Task: estimate the ML-DFT (r2SCAN) result for orthorhombic ReIrB2 (No. 44).
Answer: Drude plasma frequency 4.99 eV

Q: What does ML-r2SCAN+rVV10 give for monoclinic Ni11S24 (No. 10)?
A: The Drude plasma frequency is 1.91 eV.

Task: estimate the ML-r2SCAN+rVV10 result for monoclinic Ca4Ni2Sn2Pd7 (No. 9).
Answer: Drude plasma frequency 2.84 eV

Task: estimate the ML-DFT (r2SCAN) result for CoMo4S8 (P3m1).
Answer: Drude plasma frequency 1.02 eV

Q: What does ML-DFT (r2SCAN) give for YRh (Cmcm)?
A: The Drude plasma frequency is 2.78 eV.

Q: What does ML-DFT (r2SCAN) give for tetragonal VCu3Au12 (No. 123)?
A: The Drude plasma frequency is 4.75 eV.

Task: estimate the ML-DFT (r2SCAN) result for hexagonal YPdTl (No. 189).
Answer: Drude plasma frequency 3.65 eV

Task: estimate the ML-DFT (r2SCAN) result for cubic GaLa3 (No. 221).
Answer: Drude plasma frequency 4.36 eV

Task: estimate the ML-DFT (r2SCAN) result for Y5Au2 (C2/c).
Answer: ħω_p (r²SCAN) 1.53 eV

Task: estimate the ML-DFT (r2SCAN) result for tetragonal IrGe2 (No. 123).
Answer: Drude plasma frequency 5.76 eV

Task: estimate the ML-r2SCAN+rVV10 result for cubic La3PbN (No. 221).
Answer: Drude plasma frequency 4.09 eV

Task: estimate the ML-DFT (r2SCAN) result for rhombohedral Gd2CCl (No. 166).
Answer: Drude plasma frequency 3.09 eV

Task: estimate the ML-DFT (r2SCAN) result for rhombohedral Hf4N5 (No. 166).
Answer: Drude plasma frequency 3.13 eV

Task: estimate the ML-DFT (r2SCAN) result for Y2Ir5AlB2 (P4/mbm).
Answer: Drude plasma frequency 2.42 eV

Task: estimate the ML-DFT (r2SCAN) result for Y6Zr13Al3Rh7 (P63/mmc).
Answer: Drude plasma frequency 1.75 eV

Task: estimate the ML-DFT (r2SCAN) result for Mg2ZnAl9 (P4/mmm).
Answer: Drude plasma frequency 9.35 eV